Learned estimates of DFT results for materials that may not exist (not first-principles results)

| compound | space group | functional | valence band maximum below the vacuum level [eV] |
|---|---|---|---|
| (100) Ge1 Ni1 O4 Zn1 surface | Pnma | ML-r²SCAN+U | 5.95 |
| (110) Cs4 O5 Sb2 surface | Pnna | ML-r2SCAN | 3.40 |
| (100) Ca5 N6 Si2 surface | C2/c | ML-r2SCAN | 2.46 |
| (01$\bar{1}$2) Ce1 Hf5 O36 Sr24 surface | P$\bar{3}$ | ML-r2SCAN | 3.75 |